| Crystal | Space group | Case | Theory | Remark | Result |
|---|---|---|---|---|---|
| Cu2ZnSiS4 (010)/LiPd (0001) junction | - | - | ML-r2SCAN+rVV10 | - | smallest cross-interface atomic separation 2.29 angstrom |
| Y5HfZr3Au | #70 | - | ML-r2SCAN | - | ħω_p (intraband, unscreened) 2.42 eV |
| BiSi2Se6 | #5 | - | ML-r2SCAN+rVV10 | - | vib. free energy (200 K) 2.2 meV/atom |
| AlPt12Cu3 | #123 | - | ML-r2SCAN | - | DOS at the Fermi level 0.84 per eV per atom |
| C15H22N2 | #4 | - | ML-r2SCAN | - | predicted direct band gap deformation potential ∂Eg,dir/∂ln V 0.61 eV |
| Tb7GdRe16 | R3 | - | ML-r2SCAN | - | Debye temperature (ΘD) 208 K |
| barium molybdate | #88 | (001)-oriented surface | ML-r2SCAN | - | predicted surface band gap 4.44 eV |
| La6AsH3S3N4 | #62 | - | ML-r2SCAN | - | polaron binding energy E_pol (electron) 106 meV |
| CoSn(SO4)2 | #2 | - | ML-r2SCAN+U shifted to the HSE06 gap | - | Δn (long-wavelength limit) 0.032 |
| Sc3Mg12Sb | #123 | - | ML-r2SCAN | - | Im ε_inter at ħω = 1.5 eV 24.4 |
| Zr6WRu5 | Immm | - | ML-r2SCAN | - | Im ε_inter at ħω = 0.5 eV 36.1 |
| VF4 | P42/mnm | - | ML-r2SCAN+U+rVV10 | - | predicted change in band gap per unit volumetric strain 0.46 eV |
| NpAgPd16 | #139 | - | ML-r2SCAN | - | real dielectric function ε1(633 nm) -10.4 |
| CuSb2Xe2F16 | #14 | - | ML-r2SCAN+U | - | zero-point vibrational energy (ZPVE) 51.0 meV/atom |
| FrH2Br3 | #15 | - | ML-r2SCAN+rVV10 | - | spacing of the two lowest CBs 0.86 eV |
| amorphous Hf75Ti15Ta10 oxide | - | - | ML-r2SCAN+rVV10 | a learned potential made the glass | average bond distance 2.072 angstrom |